Estimated by a model fitted to DFT

ML-predicted DFT-HSE06 gives a vacancy of Ge next to interstitial N in zinc-blende SiGe (F-43m) (an ordered alloy) (remark: shallow levels aren't counted) a (0/+) CTL above the VBM of 0.11 eV.

estimated DFT-HSE06 gives Be on Al's site next to Zr on Al's site in α-Al2O3 (R-3c) (remark: shallow levels aren't counted) a (+/2+) CTL above the VBM of 0.49 eV.

ML-predicted DFT-HSE06 gives an oxygen divacancy in baddeleyite (zirconium(IV) oxide) (remark: shallow levels aren't counted) a (2-/-) CTL above the VBM of 5.05 eV.

ML-predicted DFT-HSE06 gives an arsenic-on-hafnium substitution next to an aluminum-on-hafnium substitution in monoclinic hafnium(IV) oxide (remark: shallow levels aren't counted) a (4-/2-) CTL above the VBM of 4.98 eV.

ML-estimated DFT-HSE06 gives a rhenium-on-aluminum substitution next to a carbon-on-nitrogen substitution in wurtzite aluminium nitride (remark: shallow levels aren't counted) a (0/+) CTL above the VBM of 3.07 eV.

ML-predicted DFT-HSE06 gives an interstitial potassium atom next to a sodium-on-lanthanum substitution in A-type lanthanum sesquioxide (remark: shallow levels aren't counted) a (-/+) CTL above the VBM of 0.99 eV.

ML-estimated DFT-HSE06 gives the yttrium–vacancy pair in carbon (Fd-3m) (remark: shallow levels aren't counted) a (0/+) CTL above the VBM of 1.43 eV.

ML-predicted DFT-HSE06 predicts that an interstitial fluorine atom next to the carbon vacancy in 4H-carborundum (remark: shallow levels aren't counted) has a (2+/3+) CTL above the VBM of 0.43 eV.

ML-estimated DFT-HSE06 predicts that an yttrium-on-gallium substitution next to a molybdenum-on-gallium substitution in β-gallium sesquioxide (C2/m) (remark: shallow levels aren't counted) has a (0/+) CTL above the VBM of 3.14 eV.

ML-DFT-HSE06 gives an interstitial copper atom next to a tin-on-gallium substitution in zinc blende gallium monophosphide (F-43m) (remark: shallow levels aren't counted) a (0/2+) CTL above the VBM of 1.47 eV.

ML-predicted DFT-HSE06 predicts that an interstitial carbon atom next to an arsenic-on-hafnium substitution in ordered Hf0.5Zr0.5O2 (Pc) (an ordered alloy) (remark: shallow levels aren't counted) has a (+/3+) CTL above the VBM of 3.07 eV.

ML-DFT-HSE06 gives an interstitial chromium atom next to a rhenium-on-gallium substitution in α-gallium mononitride (remark: shallow levels aren't counted) a (4+/5+) CTL above the VBM of 0.06 eV.

ML-DFT-HSE06 gives an yttrium-on-boron substitution next to a niobium-on-boron substitution in c-boron nitride (remark: shallow levels aren't counted) a (-/0) CTL above the VBM of 5.19 eV.

ML-DFT-HSE06 gives an interstitial lithium atom next to an interstitial fluorine atom in diamond cubic elemental silicon (remark: shallow levels aren't counted) a (0/2+) CTL above the VBM of 0.29 eV.

ML-estimated DFT-HSE06 predicts that N on O's site next to interstitial O in α-quartz SiO2 (P3221) (remark: shallow levels aren't counted) has a (-/0) CTL above the VBM of 3.78 eV.

ML-predicted DFT-HSE06 predicts that Ca on Mo's site next to Sr on Mo's site in 2H-MoS2 (P63/mmc) (remark: shallow levels aren't counted) has a (2-/-) CTL above the VBM of 0.81 eV.